Estimated by a model fitted to DFT

{"formula": "diamond cubic Si", "sg": "Fd-3m", "case": "Pt on Si's site next to interstitial K", "xc": "ML-estimated HSE06 hybrid DFT", "remark": "shallow levels aren't counted", "E_c − ε(2+/+) [eV]": 1.13}
{"formula": "2H-tungsten disulfide", "case": "Be_{W}–In_{W} pair", "xc": "ML-predicted HSE06 hybrid DFT", "remark": "shallow levels aren't counted", "ε(2-/3-) − E_v [eV]": 1.15}
{"formula": "HZO", "sg": "Pc", "case": "Si_{Zr}–Ta_{Zr} pair, compositionally ordered alloy", "xc": "ML-HSE06 hybrid DFT", "pair binding energy for (Si_{Zr}–Ta_{Zr})⁻ from Si_{Zr}⁻ + Ta_{Zr}⁰ (positive means attraction) [eV]": 0.28}
{"formula": "β-gallium oxide", "case": "In_{Ga}–K_{Ga} pair", "xc": "estimated HSE06 hybrid DFT", "pair binding energy for (In_{Ga}–K_{Ga})²⁻ from In_{Ga}⁰ + K_{Ga}²⁻ (positive means attraction) [eV]": -0.01}
{"formula": "monoclinic ZrO2", "sg": "P21/c", "case": "interstitial O next to interstitial vanadium (V, which isn't a vacancy)", "xc": "ML-estimated HSE06 hybrid DFT", "pair binding energy for Fermi energy at mid-gap (positive means attraction) [eV]": 1.65}
{"formula": "monoclinic hafnium oxide", "case": "Cd_{Hf}–C_{i} pair", "xc": "ML-predicted HSE06 hybrid DFT", "remark": "shallow levels aren't counted", "ε(2-/3-) − E_v [eV]": 4.23}
{"formula": "low quartz (silica)", "case": "Te_{O}–Zr_{Si} pair", "xc": "surrogate HSE06 hybrid DFT", "pair binding energy for (Te_{O}–Zr_{Si})⁺ from Te_{O}⁺ + Zr_{Si}⁰ (positive means attraction) [eV]": 1.17}
{"formula": "Sc2O3", "sg": "Ia-3", "case": "Pd migration by the interstitial mechanism, bixbyite, charge 0", "xc": "surrogate HSE06 hybrid DFT", "migration barrier [eV]": 0.73}